{"compound": "intermetallic La₃Rh₂Au₂Mg₄", "space_group": "No. 71", "method": "ML-r2SCAN", "reflectance at a wavelength of 450 nm [%]": 54}
{"compound": "intermetallic PtLaAg₄", "space_group": "No. 71", "method": "ML-r2SCAN", "reflectance at a wavelength of 450 nm [%]": 46}
{"compound": "LaAgIn2", "space_group": "F-43m", "method": "ML-r2SCAN", "reflectance at a wavelength of 450 nm [%]": 52}
{"compound": "intermetallic ZnNi₁₂Sn₃", "space_group": "No. 123", "method": "ML-r2SCAN", "reflectance at a wavelength of 450 nm [%]": 55}
{"compound": "intermetallic Tb₈BiIr₃Pd₈", "space_group": "No. 127", "method": "ML-r2SCAN", "reflectance at a wavelength of 450 nm [%]": 47}
{"compound": "intermetallic Sc₂Cu₆Zr", "space_group": "No. 191", "method": "ML-r2SCAN", "reflectance at a wavelength of 450 nm [%]": 48}
{"compound": "intermetallic CeAgSn₂", "space_group": "No. 63", "method": "ML-r2SCAN", "reflectance at a wavelength of 450 nm [%]": 51}
{"compound": "intermetallic BaPtZn₂", "space_group": "No. 160", "method": "ML-r2SCAN", "reflectance at a wavelength of 450 nm [%]": 45}